Surrogate-model predictions

{"formula": "Al2O3", "sg": "R-3c", "case": "vacancy-mediated Ni diffusion, corundum, on Al's site, paired with a vacancy of Al, charge -2", "xc": "estimated HSE06", "diffusion barrier [eV]": 2.49}
{"formula": "ZnS", "sg": "F-43m", "case": "vacancy-mediated La_Zn (V_Zn partner) [-1], zinc-blende", "xc": "estimated HSE06", "diffusion barrier [eV]": 1.79}
{"formula": "Ge", "sg": "Fd-3m", "case": "mobile interstitial Au carrying total charge +1, diamond-cubic", "xc": "ML-HSE06", "hopping barrier for long-range diffusion [eV]": 0.18}
{"formula": "3C-SiC", "case": "interstitial As atom with charge +2", "xc": "ML-estimated r2SCAN", "migration energy [eV]": 2.54}
{"formula": "HfO2", "sg": "Pca21", "case": "Se migration by the interstitial mechanism, polar orthorhombic, charge +4", "xc": "ML-estimated HSE06", "migration barrier [eV]": 2.15}
{"formula": "ZrO2", "sg": "P42/nmc", "case": "interstitial gold diffusion, tetragonal, charge +2", "xc": "ML-estimated r2SCAN", "migration enthalpy [eV]": 1.88}
{"formula": "InGaAs2", "sg": "P-4m2", "case": "Ru atom at an interstitial site [+3], ordered zinc-blende", "xc": "ML-HSE06", "migration barrier [eV]": 1.17}
{"formula": "AlAs", "sg": "F-43m", "case": "O migration by the interstitial mechanism, zinc-blende, charge 0", "xc": "ML-r2SCAN", "hopping barrier for long-range diffusion [eV]": 2.06}
{"formula": "LaAlO3", "sg": "R-3c", "case": "interstitial Cu with charge 0, rhombohedral", "xc": "surrogate r2SCAN", "migration barrier [eV]": 1.27}
{"formula": "GeO2", "sg": "P3121", "case": "interstitial Pd diffusion, α-quartz, charge +1", "xc": "ML-r2SCAN", "activation energy for migration [eV]": 0.49}
{"formula": "C", "case": "interstitial Se with charge -2, diamond-cubic", "xc": "ML-r2SCAN", "migration barrier [eV]": 5.67}
{"formula": "GaP", "sg": "F-43m", "case": "vacancy-mediated Hf diffusion, zinc-blende, on Ga's site, paired with a vacancy of Ga, charge -2", "xc": "ML-estimated HSE06", "hopping barrier for long-range diffusion [eV]": 2.19}